Estimates for ideal, clean interfaces

formula, functional, remark, result
Be(0001)/Al-ended AlB2(0001) stack, ML-predicted r2SCAN+rVV10, "this method has passed no lab check, and failed one on pairs that react", separation work 2.42 J/m^2
face-centered cubic Ag(100)/tetragonal Hf3Si2(110) interface, ML-predicted r2SCAN+rVV10, -, ideal work of separation (W_sep) 3.15 J/m^2
cubic KCl(100)/cubic ZrO2(111) interface, ML-predicted r2SCAN+rVV10, -, ideal work of separation (W_sep) 0.35 J/m^2
cubic InAs(100)/chalcopyrite-type CuPN2(101) interface, ML-predicted r2SCAN+rVV10, -, ideal work of separation (W_sep) 1.77 J/m^2
I4/mcm Ta2B(001) on I4/mmm Pt2Si(100), ML-predicted r2SCAN+rVV10, -, ideal work of separation (W_sep) 4.56 J/m^2
P4/mmm FePt(101) on C2/c ZnSiO3(100), ML-predicted r2SCAN+rVV10, this method failed a lab check: work of separation, ideal work of separation (W_sep) 1.12 J/m^2
B2 ThTe(110)/orthorhombic TiSi(001) interface, ML-predicted r2SCAN+rVV10, -, ideal work of separation (W_sep) 1.89 J/m^2
hexagonal BaAg5(0001)/TaN(11-20) (P-6m2) interface, ML-predicted r2SCAN+rVV10, -, ideal work of separation (W_sep) 2.65 J/m^2
tetragonal NbP(101)/tetragonal MgF2(110) interface, ML-predicted r2SCAN+rVV10, this method failed a lab check: work of separation, ideal work of separation (W_sep) 0.45 J/m^2
cubic ScB12(110)/Chevrel-phase Mo3Te4(10-11) interface, ML-predicted r2SCAN+rVV10, -, ideal work of separation (W_sep) 1.36 J/m^2
orthorhombic CaSO4(010)/tetragonal Y2Ge2O7(001) interface, ML-predicted r2SCAN+rVV10, -, ideal work of separation (W_sep) 1.03 J/m^2
Fm-3m Al(100) on I4/mcm Ni2B(101), ML-predicted r2SCAN+rVV10, -, ideal work of separation (W_sep) 3.98 J/m^2
orthorhombic Pb3O4(100)/pyrochlore Gd2Ti2O7(110) interface, ML-predicted r2SCAN+rVV10, -, ideal work of separation (W_sep) 0.96 J/m^2
fluorite-type DyH2(111)/rhombohedral Sb(0001) interface, ML-predicted r2SCAN+rVV10, -, ideal work of separation (W_sep) 0.85 J/m^2
P-62m TaN(10-10) on I4/mmm SrO2(001), ML-predicted r2SCAN+rVV10, this method failed a lab check: work of separation, ideal work of separation (W_sep) 4.69 J/m^2
Cmce Ga(001) on I4/mmm WSi2(001), ML-predicted r2SCAN+rVV10, -, ideal work of separation (W_sep) 1.91 J/m^2
hexagonal Ta2GaC(0001)/antiperovskite Ti3AlC(111) interface, ML-predicted r2SCAN+rVV10, -, ideal work of separation (W_sep) 6.26 J/m^2
P-3m1 Sc2C(0001) on Pm-3m FeNi3(111), ML-predicted r2SCAN+rVV10, -, ideal work of separation (W_sep) 3.97 J/m^2
tetragonal Pd4S(001)/rhombohedral IrF3(10-14) interface, ML-predicted r2SCAN+rVV10, this method failed a lab check: work of separation, ideal work of separation (W_sep) 2.25 J/m^2
cubic SrCl2(111)/rhombohedral RbPrSe2(0001) interface, ML-predicted r2SCAN+rVV10, -, ideal work of separation (W_sep) 0.19 J/m^2
α-Ti3AlC2(0001)/orthorhombic SrCO3(001) interface, ML-predicted r2SCAN+rVV10, this method failed a lab check: work of separation, ideal work of separation (W_sep) 0.96 J/m^2
hexagonal GaN(11-20)/scheelite-type CaZnF4(001) interface, ML-predicted r2SCAN+rVV10, -, ideal work of separation (W_sep) 2.03 J/m^2
hexagonal Ru7B3(0001)/D88 Ti5Si3(0001) interface, ML-predicted r2SCAN+rVV10, -, ideal work of separation (W_sep) 5.44 J/m^2
tetragonal CaO2(001)/tetragonal ZnF2(110) interface, ML-predicted r2SCAN+rVV10, -, ideal work of separation (W_sep) 0.63 J/m^2